Surrogate-model predictions

Within ML-DFT-r2SCAN, a-ZrO2 covered by largely disordered Mo3Pt, with 7 interfacial O atoms per nm² (remark: a learned potential made the glass) is found to have a W_sep (unrelaxed) of 2.8 J/m².